1. monoclinic VCoCl₆ (C2/m, #12): ML-r2SCAN+U+rVV10 hole effective mass 3.7 m_e
2. trigonal InSiVO₆ (P312, #149): ML-r2SCAN+rVV10, averaged at 300 K avg. m_h* 2.24 m_e
3. orthorhombic ScCd₂NaF₈ (Pmma, #51): ML-r²SCAN hole effective mass 4.7 m_e
4. monoclinic C₁₂H₁₈Cl₂ (P2₁/c, #14): ML-r2SCAN+rVV10 hole effective mass 6.3 m_e
5. orthorhombic Bi₆SrSe₅S₅ (P2₁2₁2₁, #19): ML-r2SCAN+rVV10 hole effective mass 1.47 m_e
6. monoclinic vanadium oxydifluoride (C2, #5): ML-r2SCAN+U hole effective mass 10.7 m_e
7. monoclinic InAl₂FeO₆ (C2/c, #15): ML-r2SCAN+U hole effective mass 5.5 m_e
8. rhombohedral RhAuO₂ (R3̄m, #166): ML-r²SCAN hole effective mass 1.19 m_e
9. rhombohedral SbBrCl₂ (R3̄m, #166): ML-r2SCAN+rVV10 hole effective mass 2.04 m_e
10. triclinic FeGa₁₆RbSi₈Te₁₀ (P1̄, #2): ML-r2SCAN+rVV10 hole effective mass 1.14 m_e
11. Nb7TcB8O32 (I-42m): ML-r²SCAN hole effective mass 8.4 m_e
12. K3La2YO6 (C2/m): ML-r²SCAN hole effective mass 3.6 m_e
13. monoclinic RhZrLi₂F₉ (P2, #3): ML-r²SCAN hole effective mass 28.0 m_e
14. Ba3LaTc2F17 (I4/mcm): ML-r²SCAN hole effective mass 37 m_e
15. monoclinic AlBa₂Se₃ (C2/m, #12): ML-HSE06 with spin-orbit coupling where it matters, averaged at 300 K, over all directions average effective mass of holes with the HSE06 hybrid functional 1.33 m_e
16. rhombohedral AlBeAsPo (R3m, #160): ML-r2SCAN+rVV10 hole effective mass 0.35 m_e